{"formula": "Ba1 Sc4 Te8 Y1", "sg": "P63/m", "xc": "ML-DFT-r2SCAN", "predicted band gap [eV]": 0.0}
{"formula": "Ta2AlAu2", "sg": "I4/mmm", "xc": "ML-DFT-r2SCAN", "predicted band gap [eV]": 0.0}
{"formula": "Bi1 Mg1 O6 Sr2", "sg": "P21/c", "xc": "ML-DFT-r2SCAN", "predicted band gap [eV]": 0.0}
{"formula": "Pr2Cr2Cd6Te4Rh", "sg": "P31m", "xc": "ML-DFT-r2SCAN", "remark": "4f levels left out", "predicted band gap [eV]": 0.0}